Predictions of a model fitted to DFT:

ML-r²SCAN+U run on Mg2MnVO4 in Cm finished: G-modulus = 98 GPa
ML-r²SCAN run on amorphous SiAlMgOx (Si:Al:Mg = 80:14:6) (remark: a learned potential made the glass) finished: formation energy = -2.93 eV/atom
ML-r²SCAN run on fcc zinc metal, dilute limit of Ag doping finished: solution enthalpy referenced to the pure solute element = 0.24 eV
ML-r²SCAN run on BSiF4 in I4/mcm finished: electron effective mass = 0.99 m₀